Estimates from a network trained on simulations for materials that may not exist (not first-principles results)

[ML-r²SCAN] GaY₄S₂ (Cmcm, #63): bulk resistivity at room temperature = 99 micro-ohm cm
[ML-r²SCAN] In₇Se₅S₄O (Pmmn, #59): bulk resistivity at room temperature = 75 micro-ohm cm
[ML-r²SCAN] Mn₄YN₂ (P2/m, #10): bulk resistivity at room temperature = 75 micro-ohm cm
[ML-r²SCAN] ZnTi₄Si₇ (I4̄m2, #119): bulk resistivity at room temperature = 28.7 micro-ohm cm